crystal; space group; case; theory; remark; result
Fm-3m PtIn2(110) on Fm-3m LaP(100); -; -; ML-r²SCAN+rVV10 with HSE06 band edges; this method failed a lab check; hole barrier 0.47 eV
amorphous silicon strontium oxynitride (Sr/(Si+Sr) = 0.08, N/(N+O) = 0.38); -; -; ML-r²SCAN+rVV10; a learned potential made the glass; mean bond length 1.807 Å
CuHg2GaSe4; I-4; Hg vacancy, in the growth that favours it most; ML-r²SCAN+rVV10 with HSE06 band edges; further charges may be stable; formation energy with Fermi level at valence band top (charge +2) 1.91 eV
Y₂Pd₃Pt₄; C2/m, monoclinic; -; ML-DFT (r2SCAN); -; interband ε2 (0.5 eV) 65
CoAl₂TiO₆; R3, rhombohedral; for T = 300 K; ML-r²SCAN+U; -; tunnelling percent of conductivity 4.7
beta-hafnium oxide phosphate; -; -; ML-r²SCAN + spin-orbit coupling; -; valence spin splitting coefficient α 0.0000 eV Å
La₃GdHoBi₃Se₁₂; Cm, monoclinic; -; ML-r²SCAN+rVV10 shifted to the HSE06 gap; 4f levels left out; predicted onset above band gap 0.323 eV
YCu₂InO₄; P3̄m1, trigonal; -; ML-DFT (r2SCAN); -; hole mass (along c) 11.0 m_e